Neural-network predictions for known or invented materials (not calculations).

ML-r2SCAN+rVV10 predicts that TiSe2F2 (P-1) has a first moment of the normalized phonon density of states of 227 cm-1.

ML-r2SCAN+rVV10 gives MnGaAlSe4 (I-4) a first moment of the normalized phonon density of states of 177 cm-1.

ML-r²SCAN gives NiCdF6 (R-3) a first moment of the normalized phonon density of states of 307 cm-1.

ML-r2SCAN+rVV10 gives Nd2In14TePdPt5 (P63/mmc) a first moment of the normalized phonon density of states of 107 cm-1.